Surrogate-model predictions for possibly hypothetical materials:

* PbRb$_2$P$_4$O$_{12}$ (I$\bar{4}$): ML-r²SCAN+U bulk modulus 34.7 GPa
* VMnP$_2$O$_7$ (C2): ML-HSE06 hybrid DFT electronic permittivity 2.99